* P6/mmm YCo5(0001) on Fd-3m Ge(100): ML-r²SCAN+rVV10 with HSE06 band edges (remark: this method failed a lab check) barrier height ΦBn 0.60 eV